Surrogate-model predictions

[ML-estimated r2SCAN+rVV10] zinc(0001) bonded to tungsten trioxide (001) (monoclinic tungsten trioxide structure) (remark: this method failed a lab check: a work of adhesion's change between two substrates): work of interfacial separation per unit area = 0.59 J m⁻²
[ML-estimated r2SCAN+rVV10] TiIr3(100)/TmTl(111) junction: interface separation energy = 3.65 J m⁻²
[ML-estimated r2SCAN+rVV10] platinum silicide (101)/Sr2Sn(001) junction (remark: this method failed a lab check: work of separation): interface separation energy = 1.87 J m⁻²
[ML-estimated r2SCAN+rVV10] antimony(0001) bonded to disilicon dinitride oxide (010) (sinoite structure) (remark: this method failed its lab check): work of interfacial separation per unit area = 0.52 J m⁻²
[ML-estimated r2SCAN+rVV10] I4/mcm Ta2Ni(101) on Im-3m Li(110): interface separation energy = 2.22 J m⁻²
[ML-estimated r2SCAN+rVV10] diplatinum silicide (112)/TaNi2(001) junction: interface separation energy = 3.81 J m⁻²
[ML-estimated r2SCAN+rVV10] Fm-3m Co2MnAl(100) on I4/mmm VNi3(101): interface separation energy = 4.91 J m⁻²
[ML-estimated r2SCAN+rVV10] tantalum(110)/Rb2PtS2(001) junction (remark: this method failed a lab check: work of separation): interface separation energy = 0.42 J m⁻²
[ML-estimated r2SCAN+rVV10] platinum digermanide (010)/rhodium monotelluride (10-10) junction: interface separation energy = 1.74 J m⁻²
[ML-estimated r2SCAN+rVV10] LiGa(111)/scandium trialuminide (111) junction: interface separation energy = 1.17 J m⁻²
[ML-estimated r2SCAN+rVV10] Nb6C5(11-1)/tungsten ditelluride (001) junction: interface separation energy = 1.35 J m⁻²
[ML-estimated r2SCAN+rVV10] osmium diphosphide (010)/zinc-blende boron nitride (111)B junction: interface separation energy = 1.86 J m⁻²
[ML-estimated r2SCAN+rVV10] Ir3Si4(100)/barium oxide (100) junction (remark: this method failed a lab check: work of separation): interface separation energy = 1.23 J m⁻²
[ML-estimated r2SCAN+rVV10] iron(110) bonded to calcium titanate (100) (orthorhombic perovskite structure) (remark: this method failed a lab check: a work of adhesion's change between two substrates): work of interfacial separation per unit area = 1.61 J m⁻²
[ML-estimated r2SCAN+rVV10] t-HfO2(001)/Sr4As2O(001) junction: interface separation energy = 1.2 J m⁻²
[ML-estimated r2SCAN+rVV10] molybdenum disilicide (110)/iridium(100) junction: interface separation energy = 5.45 J m⁻²
[ML-estimated r2SCAN+rVV10] Ba2ZnSb2(010)/t-HfO2(001) junction: interface separation energy = 0.85 J m⁻²
[ML-estimated r2SCAN+rVV10] Ir2Si(001)/ScPtSb(110) junction (remark: this method failed a lab check: work of separation): interface separation energy = 2.74 J m⁻²
[ML-estimated r2SCAN+rVV10] copper(111) bonded to Ta-terminated ditantalum boride (001) (CuAl2 structure) (remark: this method has passed no lab check, and failed one on pairs that react): work of interfacial separation per unit area = 4.12 J m⁻²
[ML-estimated r2SCAN+rVV10] hafnium monosilicide (001)/Co2AlSi2(0001) junction: interface separation energy = 3.6 J m⁻²
[ML-estimated r2SCAN+rVV10] nickel monoboride (111)/copper tantalum selenide (110) junction (remark: this method failed a lab check: work of separation): interface separation energy = 0.8 J m⁻²
[ML-estimated r2SCAN+rVV10] SrGa4(103)/YZn(111) junction: interface separation energy = 2.01 J m⁻²
[ML-estimated r2SCAN+rVV10] Fd-3m PrMg2(110) on P63/mmc Zr(0001): interface separation energy = 2.45 J m⁻²
[ML-estimated r2SCAN+rVV10] MnGa(001)/NdGa2(10-12) junction: interface separation energy = 2.73 J m⁻²
[ML-estimated r2SCAN+rVV10] lithium cobalt oxide (0001)/hafnium oxide (011) [Pbca] junction: interface separation energy = 1.85 J m⁻²
[ML-estimated r2SCAN+rVV10] nickel germanide (001)/RbErO2(10-14) junction (remark: this method failed a lab check: work of separation): interface separation energy = 1.13 J m⁻²
[ML-estimated r2SCAN+rVV10] thallium fluoride (100)/potassium aurate (011) junction: interface separation energy = 0.33 J m⁻²
[ML-estimated r2SCAN+rVV10] FeAl6(001)/sodium bromide (110) junction (remark: this method failed a lab check: work of separation): interface separation energy = 0.41 J m⁻²
[ML-estimated r2SCAN+rVV10] Nb4AlC3(0001)/barium selenide (100) junction (remark: this method failed a lab check: work of separation): interface separation energy = 1.17 J m⁻²
[ML-estimated r2SCAN+rVV10] Co2MnSn(111)/t-ZrO2(101) junction (remark: this method failed a lab check: work of separation): interface separation energy = 1.91 J m⁻²
[ML-estimated r2SCAN+rVV10] ruthenium(10-10)/magnesium hydride (100) junction (remark: this method failed a lab check: work of separation): interface separation energy = 2.48 J m⁻²
[ML-estimated r2SCAN+rVV10] CuZn(110) bonded to Si-terminated lanthanum oxyorthosilicate (010) (X1 oxyorthosilicate structure) (remark: this method failed a lab check: a work of adhesion's change between two substrates): work of interfacial separation per unit area = 0.75 J m⁻²